Neural-network predictions for real and hypothetical materials (not calculations):

Calculations on Si3H10C3O2 [P21] with ML-r2SCAN yield a hole mass of 7.2 m_e.
With ML-r2SCAN+rVV10, we obtain for non-crystalline As$_{18}$B$_{11}$Se$_{71}$ (at.%) (remark: a learned potential made the glass) a Young's modulus of 14.3 GPa.
With ML-r2SCAN+rVV10 with HSE06 band edges, we obtain for R-3m RbNdS2(10-14) on R-3m RbTmS2(10-14) (remark: 4f levels left out) a valence offset (film less substrate) of -0.13 eV.
With ML-DD-RSH-CAM, we obtain for lanthanum substituting for barium (La$_{\mathrm{Ba}}$) in barium tin oxide Ba$_{4}$Sn$_{3}$O$_{10}$ [I4/mmm] (remark: further charges may be stable) a transition level above valence band (+1/0) of 4.41 eV.
With an ML model of a learned potential, we obtain for non-crystalline Ga$_{4}$Sb$_{26}$Te$_{52}$Se$_{18}$ (at.%) a density of 5.74 g/cm³.
Calculations on a (001)-oriented TiO(SeO$_{4}$)·H$_{2}$O surface [P2$_{1}$2$_{1}$2$_{1}$] (from the bulk band edges) with ML-r2SCAN yield an ionization potential of 8.28 eV.
Calculations on sulfur substituting for nitrogen (S$_{\mathrm{N}}$) in strontium niobium nitride Sr$_{3}$NbN$_{3}$ [Cmcm] with ML-HSE06 (remark: further charges may be stable) yield a transition level above valence band (+1/0) of 1.00 eV.
With ML-r2SCAN, we obtain for a-Co$_{68}$Sr$_{18}$Nb$_{14}$ (at.%) (remark: a learned potential made the glass; the modulus is about 15% above a fully relaxed glass's) a Young's modulus of 67 GPa.
Calculations on a (210)-oriented AlBeZnPN$_{4}$ surface [Pna2$_{1}$] with ML-r2SCAN yield an ionization potential of 5.53 eV.
Calculations on titanium substituting for germanium (Ti$_{\mathrm{Ge}}$) in GaGeO$_{3}$ [P-31m] with an ML model of the study of a defect (r2SCAN, against HSE06's band edges) (remark: further charges may be stable) yield a defect's formation energy in mid-gap, under the growth that favours it of 1.34 eV.
Calculations on the scandium vanadium phosphide ScVP [Pnma] with ML-r2SCAN yield a plasma frequency of 2.48 eV.
Calculations on non-crystalline (In$_{2}$O$_{3}$)$_{0.556}$(B$_{2}$O$_{3}$)$_{0.296}$(TiO$_{2}$)$_{0.148}$ with ML-r2SCAN with HSE06's shift (remark: a learned potential made the glass; this method failed a lab check) yield an estimated Tauc gap of 3.30 eV.
Calculations on the magnesium beryllium telluride MgBe$_{7}$Te$_{8}$ [F-43m] with ML-r2SCAN+rVV10 yield a bulk modulus of 57 GPa.
Calculations on CsRbAsSn [P2$_{1}$/m] with ML-r2SCAN+rVV10 yield a mean electron effective mass of 0.48 electron masses.
With ML-r2SCAN+rVV10, we obtain for non-crystalline Sb$_{20}$Se$_{54}$S$_{26}$ (at.%) (remark: a learned potential made the glass) a Young's modulus of 15.5 GPa.
Calculations on SrPbAl4O8 [Imm2, No. 44] with ML-r2SCAN yield a mean electron effective mass of 1.14 electron masses.
With ML-r2SCAN with HSE06's shift, we obtain for non-crystalline Hf$_{0.56}$La$_{0.27}$Si$_{0.17}$O$_{1.288}$N$_{0.385}$ (remark: a learned potential made the glass; this method failed a lab check) an estimated Tauc gap of 4.02 eV.
Calculations on the Co (0001)–SrF$_{2}$ (110) interface with ML-r2SCAN+rVV10 with HSE06 band edges yield an electron barrier of 3.85 eV.
Calculations on the BaHI (001) [P4/nmm]/MoSe$_{2}$ (0001) [P6$_{3}$/mmc] heterojunction, lattice match 2 with ML-r2SCAN+rVV10 with HSE06 band edges yield a valence offset (film less substrate) of -0.84 eV.
With ML-r2SCAN, we obtain for a neutral vacancy on the copper sublattice (V$_{\mathrm{Cu}}$) in strontium copper fluoride Sr$_{2}$Cu$_{5}$F$_{14}$ [C2/c] (copper-rich environment) a formation energy of 3.56 eV.
Calculations on TiBi$_{7}$Sb$_{24}$Se$_{48}$ [Cm] (T = 300 K) with ML-r2SCAN+rVV10 yield an isotopically pure lattice thermal conductivity of 0.67 W/(m K).
Calculations on BaLaPt$_{2}$ intermetallic [Amm2] with ML-r2SCAN yield a formation energy of -1.05 eV per atom.
With ML-r2SCAN+rVV10 with HSE06 band edges, we obtain for a V (110) [Im-3m]/AlN (10-10) [P6$_{3}$mc] Schottky contact (remark: this method failed a lab check) an electron barrier of 2.43 eV.
Calculations on ML GaTe on a W (110) electrode with ML-r2SCAN+rVV10 with HSE06 band edges (remark: this method failed a lab check) yield an electron barrier of 0.71 eV.